Machine-learning estimates, not calculations

{"formula": "P6/mmm CoSn(20-21) on Fm-3m Ni(100)", "xc": "surrogate r2SCAN+rVV10", "ideal work of separation [J m-2]": 3.53}
{"formula": "Pd(001) on an YF3(010) substrate", "xc": "surrogate r2SCAN+rVV10", "remark": "this method failed a lab check: a work of adhesion's change between two substrates", "ideal work of separation [J m-2]": 0.51}
{"formula": "film of TmAu(100) on YbHg(111)", "xc": "surrogate r2SCAN+rVV10", "ideal work of separation [J m-2]": 2.29}
{"formula": "Al3Sc(111) on NiSi(210) (MnP structure)", "xc": "surrogate r2SCAN+rVV10", "remark": "this method has passed no lab check, and failed one on pairs that react", "ideal work of separation [J m-2]": 2.65}
{"formula": "film of NdGa2(0001) on β-W(100)", "xc": "surrogate r2SCAN+rVV10", "ideal work of separation [J m-2]": 3.95}
{"formula": "Cmcm NiB(111) on P-6m2 NbN(10-10)", "xc": "surrogate r2SCAN+rVV10", "ideal work of separation [J m-2]": 1.98}
{"formula": "film of Ta2C(10-10) on Rb2P3(001)", "xc": "surrogate r2SCAN+rVV10", "remark": "this method failed a lab check: work of separation", "ideal work of separation [J m-2]": 2.22}
{"formula": "CuAu(101) on TiO2-ended BaTiO3(001) (cubic perovskite structure)", "xc": "surrogate r2SCAN+rVV10", "remark": "this method failed a lab check: a work of adhesion's change between two substrates", "ideal work of separation [J m-2]": 1.19}